Estimated by a model fitted to DFT

surrogate r2SCAN+rVV10 run on Pbam Pb3O4(100) on I23 Bi12GeO20(100) finished: work per unit area to separate the interface into two free surfaces = 0.87 J/m²